Properties predicted by machine learning for possibly hypothetical materials (not calculations):

With ML-r2SCAN+rVV10 with HSE06 band edges, we obtain for Re(0001)/1L MoTe2 (remark: this method failed a lab check) an Ec − EF at the interface of 0.6 eV.
With ML-r2SCAN+rVV10 with HSE06 band edges, we obtain for Cr(110)/1L GeS (remark: this method failed a lab check) an Ec − EF at the interface of 1.2 eV.
Calculations on TaN(100)/1L phosphorene with ML-r2SCAN+rVV10 with HSE06 band edges (remark: this method failed a lab check) yield an Ec − EF at the interface of 0.4 eV.
Calculations on Sb(01-12)/1L InSe with ML-r2SCAN+rVV10 with HSE06 band edges (remark: this method failed a lab check) yield an Ec − EF at the interface of 0.3 eV.
Calculations on monolayer ZrS2 on TaN(110) with ML-r2SCAN+rVV10 with HSE06 band edges (remark: this method failed a lab check) yield an Ec − EF at the interface of 0.4 eV.
With ML-r2SCAN+rVV10 with HSE06 band edges, we obtain for CoSi2(111)/1L SnO (remark: this method failed a lab check) an Ec − EF at the interface of 1.6 eV.
With ML-r2SCAN+rVV10 with HSE06 band edges, we obtain for TiSe2/1L GeS (remark: this method failed a lab check) an Ec − EF at the interface of 2.1 eV.
With ML-r2SCAN+rVV10 with HSE06 band edges, we obtain for NbC(100)/1L MoTe2 (remark: this method failed a lab check) an Ec − EF at the interface of 0.3 eV.
With ML-r2SCAN+rVV10 with HSE06 band edges, we obtain for Bi(0001)/1L SnSe2 (remark: this method failed a lab check) an Ec − EF at the interface of 0.1 eV.
With ML-r2SCAN+rVV10 with HSE06 band edges, we obtain for Co(10-10)/1L MoSi2N4 (remark: this method failed a lab check) an Ec − EF at the interface of 0.0 eV.
Calculations on TiC(100)/1L ZrS2 with ML-r2SCAN+rVV10 with HSE06 band edges (remark: this method failed a lab check) yield an Ec − EF at the interface of 0.3 eV.
Calculations on monolayer SnS2 on In(001) with ML-r2SCAN+rVV10 with HSE06 band edges (remark: this method failed a lab check) yield an Ec − EF at the interface of 0.2 eV.
Calculations on Pb(100)/1L MoTe2 with ML-r2SCAN+rVV10 with HSE06 band edges (remark: this method failed a lab check) yield an Ec − EF at the interface of 0.5 eV.
With ML-r2SCAN+rVV10 with HSE06 band edges, we obtain for monolayer PtSe2 on TiC(100) (remark: this method failed a lab check) an Ec − EF at the interface of 0.7 eV.
With ML-r2SCAN+rVV10 with HSE06 band edges, we obtain for Al(110)/1L BiOCl (remark: this method failed a lab check) an Ec − EF at the interface of -0.4 eV.
Calculations on In(101)/1L PtTe2 with ML-r2SCAN+rVV10 with HSE06 band edges (remark: this method failed a lab check) yield an Ec − EF at the interface of 0.6 eV.
With ML-r2SCAN+rVV10 with HSE06 band edges, we obtain for Zn(10-10)/1L ZrNCl (remark: this method failed a lab check) an Ec − EF at the interface of 0.2 eV.
Calculations on TaS2/1L ZrS3 with ML-r2SCAN+rVV10 with HSE06 band edges (remark: this method failed a lab check) yield an Ec − EF at the interface of 1.4 eV.
With ML-r2SCAN+rVV10 with HSE06 band edges, we obtain for monolayer Bi2Te3 on Rh(111) (remark: this method failed a lab check) an Ec − EF at the interface of -0.6 eV.
With ML-r2SCAN+rVV10 with HSE06 band edges, we obtain for Mo(110)/1L InSe (remark: this method failed a lab check) an Ec − EF at the interface of 1.0 eV.
Calculations on Au(110)/1L ZrS3 with ML-r2SCAN+rVV10 with HSE06 band edges (remark: this method failed a lab check) yield an Ec − EF at the interface of 0.1 eV.
With ML-r2SCAN+rVV10 with HSE06 band edges, we obtain for monolayer antimonene on IrO2(110) (remark: this method failed a lab check) an Ec − EF at the interface of 0.8 eV.
With ML-r2SCAN+rVV10 with HSE06 band edges, we obtain for Pt(111)/1L SnSe (remark: this method failed a lab check) an Ec − EF at the interface of 0.9 eV.
With ML-r2SCAN+rVV10 with HSE06 band edges, we obtain for NiSi2(111)/1L SnSe2 (remark: this method failed a lab check) an Ec − EF at the interface of 0.0 eV.